Machine-learning estimates for materials that may not exist:

Rh2Pd3 in C2/m, no. 12
functional: ML-r2SCAN
plasmonic quality −ε1/ε2 at 633 nm: 1.03

Zr6InCo2Bi2P in C2/m, no. 12
functional: ML-r2SCAN
plasmonic quality −ε1/ε2 at 633 nm: 0.00

Sr5Mn6Ge6 in Im-3m
functional: ML-r2SCAN
plasmonic quality −ε1/ε2 at 633 nm: 0.02

LaSe5Rh in Cmcm, no. 63
functional: ML-r2SCAN
plasmonic quality −ε1/ε2 at 633 nm: 0.22

Sc6SbTe2Se3 in C2/m, no. 12
functional: ML-r2SCAN+rVV10
plasmonic quality −ε1/ε2 at 633 nm: 0.02

Mn19Nb6Co4Si2Ge in P4/mmm, no. 123
functional: ML-r2SCAN
plasmonic quality −ε1/ε2 at 633 nm: 0.00

LaAu6Al in P4/mmm, no. 123
functional: ML-r2SCAN
plasmonic quality −ε1/ε2 at 633 nm: 0.88

TiV2B8Mo3Ru6 in P63/mmc, no. 194
functional: ML-r2SCAN
plasmonic quality −ε1/ε2 at 633 nm: 0.03

Sr2Gd3Se6 in C2/m, no. 12
functional: ML-r2SCAN+rVV10
plasmonic quality −ε1/ε2 at 633 nm: 0.02

ScZr2C3 in P63/mmc
functional: ML-r2SCAN
plasmonic quality −ε1/ε2 at 633 nm: 0.09

Sr3Pd2Ag4Ga2 in P-3m1, no. 164
functional: ML-r2SCAN
plasmonic quality −ε1/ε2 at 633 nm: 0.70

Ca3AgLa3 in C2/m, no. 12
functional: ML-r2SCAN
plasmonic quality −ε1/ε2 at 633 nm: 0.69

BaScP in P4/nmm
functional: ML-r2SCAN
plasmonic quality −ε1/ε2 at 633 nm: 0.00

Ba4Zn3 in C2/m
functional: ML-r2SCAN
plasmonic quality −ε1/ε2 at 633 nm: 0.75

Y2PtAl3 in R-3m
functional: ML-r2SCAN
plasmonic quality −ε1/ε2 at 633 nm: 0.38

Au4AlSn in C2/m
functional: ML-r2SCAN
plasmonic quality −ε1/ε2 at 633 nm: 0.90